{"compound": "glassy S₅₅Te₃₈As₇", "method": "ML-r2SCAN+rVV10", "remark": "a learned potential made the glass", "tensile modulus [GPa]": 15.5}
{"compound": "glassy TiO₂-HfO₂-BaO (24 mol% HfO₂ and 8 mol% BaO, balance TiO₂)", "method": "ML-r2SCAN+rVV10", "remark": "a learned potential made the glass", "tensile modulus [GPa]": 117}
{"compound": "glassy ZnO-Ga₂O₃-SnO₂-In₂O₃ (13.4 mol% SnO₂, 6.1 mol% Ga₂O₃ and 5.6 mol% In₂O₃, balance ZnO)", "method": "ML-r2SCAN+rVV10", "remark": "a learned potential made the glass", "tensile modulus [GPa]": 103}
{"compound": "amorphous Sn65In22Ga13 oxide", "method": "ML-r2SCAN+rVV10", "remark": "a learned potential made the glass", "tensile modulus [GPa]": 125}
{"compound": "amorphous Si61Al25Ti14 oxide", "method": "ML-r2SCAN+rVV10", "remark": "a learned potential made the glass", "tensile modulus [GPa]": 75}
{"compound": "glassy SiO₂-B₂O₃-TiO₂ (26.6 mol% B₂O₃ and 19 mol% TiO₂, balance SiO₂)", "method": "ML-r2SCAN+rVV10", "remark": "a learned potential made the glass", "tensile modulus [GPa]": 45.3}
{"compound": "glassy La₂O₃-doped SiO₂ (11.7 mol% La₂O₃)", "method": "ML-r2SCAN+rVV10", "remark": "a learned potential made the glass", "tensile modulus [GPa]": 65}
{"compound": "amorphous Zn65Sr23Ti12 oxide", "method": "ML-r2SCAN+rVV10", "remark": "a learned potential made the glass", "tensile modulus [GPa]": 76}
{"compound": "glassy Ta₂O₅-TiO₂-Bi₂O₃ (33.1 mol% Ta₂O₅ and 10.8 mol% Bi₂O₃, balance TiO₂)", "method": "ML-r2SCAN+rVV10", "remark": "a learned potential made the glass", "tensile modulus [GPa]": 92}
{"compound": "glassy Ta₂O₅-ZnO-ZrO₂ (20.3 mol% ZnO and 10.2 mol% ZrO₂, balance Ta₂O₅)", "method": "ML-r2SCAN+rVV10", "remark": "a learned potential made the glass", "tensile modulus [GPa]": 95}
{"compound": "glassy Nb₂O₅-HfO₂ (49.6 mol% HfO₂, balance Nb₂O₅)", "method": "ML-r2SCAN+rVV10", "remark": "a learned potential made the glass", "tensile modulus [GPa]": 86}
{"compound": "glassy Ta₂O₅-SrO-ZrO₂ (35.4 mol% ZrO₂ and 26.6 mol% Ta₂O₅, balance SrO)", "method": "ML-r2SCAN+rVV10", "remark": "a learned potential made the glass", "tensile modulus [GPa]": 85}
{"compound": "amorphous Al70Y30 oxide", "method": "ML-r2SCAN+rVV10", "remark": "a learned potential made the glass", "tensile modulus [GPa]": 130}
{"compound": "amorphous Sn64Ni28Ge8 oxide", "method": "ML-r2SCAN+rVV10", "remark": "a learned potential made the glass", "tensile modulus [GPa]": 121}
{"compound": "glassy SnO₂-MgO (35 mol% MgO, balance SnO₂)", "method": "ML-r2SCAN+rVV10", "remark": "a learned potential made the glass", "tensile modulus [GPa]": 130}
{"compound": "glassy P₉₃B₇", "method": "ML-r2SCAN meta-GGA", "remark": "a learned potential made the glass; the modulus is about 15% above a fully relaxed glass's", "tensile modulus [GPa]": 45.3}
{"compound": "glassy ZnO/Ta₂O₅-doped SnO₂ (12 mol% ZnO and 9.3 mol% Ta₂O₅)", "method": "ML-r2SCAN+rVV10", "remark": "a learned potential made the glass", "tensile modulus [GPa]": 120}
{"compound": "glassy SiO₂-Al₂O₃-P₂O₅ (26.6 mol% Al₂O₃ and 3.2 mol% P₂O₅, balance SiO₂)", "method": "ML-r2SCAN+rVV10", "remark": "a learned potential made the glass", "tensile modulus [GPa]": 81}
{"compound": "amorphous Zn64W17Ga10La9 oxide", "method": "ML-r2SCAN+rVV10", "remark": "a learned potential made the glass", "tensile modulus [GPa]": 75}
{"compound": "amorphous Si62Ca23La15 oxide", "method": "ML-r2SCAN+rVV10", "remark": "a learned potential made the glass", "tensile modulus [GPa]": 71}
{"compound": "glassy Si₄₄Te₃₃In₂₃", "method": "ML-r2SCAN+rVV10", "remark": "a learned potential made the glass", "tensile modulus [GPa]": 41.9}
{"compound": "glassy Si₄₉C₃₈Al₁₃ (mass density 2.681 g cm⁻³)", "method": "ML-r2SCAN+rVV10", "remark": "a learned potential made the glass", "tensile modulus [GPa]": 226}
{"compound": "amorphous W19Te58Se23", "method": "ML-r2SCAN+rVV10", "remark": "a learned potential made the glass", "tensile modulus [GPa]": 23.9}
{"compound": "glassy Te₇₄Se₁₅As₁₁", "method": "ML-r2SCAN+rVV10", "remark": "a learned potential made the glass", "tensile modulus [GPa]": 18.2}